Surrogate-model predictions

We ran estimated HSE06 on Ge on Si's site next to Zn on C's site in 3C-SiC and found that its neutral complex dissociation energy is 0.16 eV.